However they are worded, all statements below give machine-learned estimates of the named method's results, not calculations or measurements. Some random noise has been added.

According to estimated HSE06, the pair dissociation energy (energy needed to split the neutral pair into isolated neutral defects) for an interstitial Mn atom as a nearest neighbour of the Pt-on-Ge substitution in germanium equals 1.61 eV.
For an extra Al atom between lattice sites at the plane of contact between LaS and Ge(001) (remark: an idealized interface), the bulk-to-interface segregation energy expected from estimated r2SCAN is -2.3 eV.
Estimated r2SCAN+rVV10 | SnO2(110) (rutile structure) covered first with 2.3e14 atoms/cm² of C and then with Al(111) (remark: this method failed a lab check: a work of adhesion's change between two substrates) | relaxed work of separation | 1.7 J/m2
Within estimated r2SCAN+rVV10, the film-substrate work of separation (including relaxation, with the impurity remaining on the surface where it is more stable) for an overlayer of Ru(0001) on rhombohedral perovskite-type LaAlO3(10-14) with C at a coverage of 0.45 ML at the buried interface (remark: this method failed a lab check: a work of adhesion's change between two substrates) comes to 1.64 J/m2.
Applied to Ti(0001) deposited over 1.3e15 atoms/cm² of N on CaF2(111) (fluorite structure) (remark: this method failed a lab check: a work of adhesion's change between two substrates), estimated r2SCAN+rVV10 gives the relaxed work of separation (cost per unit area of detaching the film, with the impurity on the more favourable face) as about 0.29 J/m2.
System: the Al (fcc)/Si(110) interface with the W interstitial (remark: an idealized interface); functional: estimated r2SCAN; interfacial dopant segregation energy: -3.4 eV.
According to estimated HSE06, the interstitial trapping energy for Si (Fd-3m) containing the Nb interstitial attached to a monovacancy with three Se substituted in its first shell (remark: all defects neutral) equals 1.7 eV.
The estimated r2SCAN functional places the interfacial segregation energy (energy at the preferred interface site, taking the semiconductor interior as zero) for P at a site normally held by Si at the VSi2/SiGe(001) interface (remark: an idealized interface) at -1.3 eV.
For the interface between Rh(111) and LiF(110) (rock salt structure) containing 11.5 atoms/nm² of Mg (remark: not checked against measurements), the estimated r2SCAN relaxed separation work (lower of the values for leaving the impurity on the film or on the substrate) is 0.74 J/m².
At the estimated r2SCAN level, the segregation energy for an interface between HfN and Si(110) containing an interstitial Al atom (remark: an idealized interface) is about -2.04 eV.
Turning to Br occupying one O site and Cd substituting for Sr side by side in tetragonal SrTiO3, the estimated HSE06 defect-pair binding energy (all species neutral, positive for attraction) amounts to 1.66 eV.
The table lists the estimated HSE06 binding energy (cost of moving the two defects far apart, all species neutral) for a single Zr interstitial next to the Ag interstitial in rutile TiO2 as about -0.1 eV.
With estimated r2SCAN, the segregation energy (dopant energy at the best interface site minus that inside the semiconductor) for a single Cu interstitial at the amorphous Al2Hf2O7/Si(001) interface (remark: an idealized interface; a learned potential made the glass) is -0.10 eV.
The estimated HSE06 value of the binding energy (drop in energy from two distant neutral defects to one neutral pair) for a single Cl interstitial paired with Zr occupying one Ge site at nearest-neighbour distance in Ge (Fd-3m) is 2.1 eV.
